Estimates, from a fitted model

compound | ML-estimated forbidden gap [eV]
K0.15Ag0.85BiMo2S8 is 1.2
LuBSeO2 is 3.4
CrBi2Cl2O11 is 3.0
Ba0.6Sr0.4Ga2SiS6 is 3.7
Yb0.15Eu0.85BiMo2O9 (No. 62) is 3.1
Ir0.24Pd2.76Sb2S8 (No. 164) is 1.3
In0.6Sc1.4O3 is 5.0
Li0.95Zn0.05Ge1.9In0.1N3 (No. 36) is 3.6
ZnTa2Hg3O9 is 3.3
H4S4AuN3O3 is 2.4
EuBePbS4 is 1.4
Mg0.368Zn0.552In2O4 (Fd-3m) is 3.3
VRhSn (No. 216) is 0.51
Cs2Ga2GeS6 is 3.3
CoCu0.25Ag0.75Se2 is 0.30
Cd0.5Mn0.5Se is 2.4
AlAg5S4 is 1.8
Mn0.98V0.02O is 3.7
K0.95Rb0.05IF4 is 3.9
ZnSi0.8Sn0.2As2 (No. 122) is 1.6
Ga3BN4 is 4.0
BaNdO3Tl is 3.1
Si0.57TePb0.43 is 0.8
WSO is 1.9
SrCo6N8 is 0.39
GaFe0.95Sm0.05O3 is 2.3
Lu(SbS2)2 is 1.4
LiZn2LaBr0.04I1.96O3 (No. 155) is 4.5
Ca2ScIrO6 (C2/m) is 0.71
Sr3Al2As4 is 1.6
Na3GdSi2O7 is 5.7
SrAlBO3F2 is 7.8